These calculated values have been blurred a little, so none is exact

Crystal	Symmetry	Case	Theory	Result
HfSiO$_4$	No. 141	($\mathrm{Ti_{Hf}}$–$\mathrm{Al_{Si}}$) defect complex	approximate hybrid DFT (HSE06)	(+2/+1) defect level above the top of the valence band 0.49 eV
diamond cubic Si	Fd-3m	Sn on Si's site next to Te on Si's site	approximate hybrid DFT (HSE06)	association energy ($\mathrm{Sn_{Si}}^{0}$ + $\mathrm{Te_{Si}}^{+2}$ ⇌ ($\mathrm{Sn_{Si}}$-$\mathrm{Te_{Si}}$)$^{+2}$, energy cost of separating the pair) 0.55 eV